Estimates, from a fitted model

For each compound: ML-estimated characteristic Debye temperature [K]; ML-estimated enthalpy of formation [eV/atom]; ML-estimated heat conductivity [W/(m K)]; ML-estimated indentation hardness [GPa]; ML-estimated compression modulus [GPa]
Eu6Mn9N8Sb2: 316 -0.9 3.84 5.9 84
TmAl0.9Ga0.1Ge (thulium aluminum gallium germanide): 326 -0.66 16.9 4.12 86
Li2MgGe: 463 -0.42 3.43 3.20 42.7
Li3DyAs2: 365 -1.1 3.13 3.96 53
intermetallic LaAl2Cu: 356 -0.44 22.0 4.95 76
Ba6Bi2S10: 209 -1.7 0.67 1.69 40.3
Hf2Ni0.6Fe0.4: 196 -0.32 5.9 6.8 120
Mn3Ag10: 230 0.02 63 1.50 91
Cs3VS3O: 146 -1.6 0.62 1.21 18.1
intermetallic HoRh3Ga: 306 -0.78 17.1 5.8 164
Os12As5: 325 0.07 9.7 9.0 282
P21/c Ba2Ge4Mo3: 260 -0.37 2.66 5.01 70
TmFe0.9408Co0.0192Sb (thulium iron cobalt antimonide): 264 -0.67 2.59 4.38 91
Pt2MnS6 (platinum manganese sulfide): 269 -0.49 13.0 3.19 53
TiCuF6 (titanium copper fluoride): 324 -2.9 2.37 3.08 16.3
intermetallic HfMnAu: 242 -0.44 13.1 5.2 133